Machine-learning estimates for materials that may not exist (not calculations)

Crystal & Symmetry & Method & E_f [eV atom⁻¹] \\
\hline
Cu2Pt9Zr & P4/mmm, tetragonal & ML-r2SCAN & -0.45 \\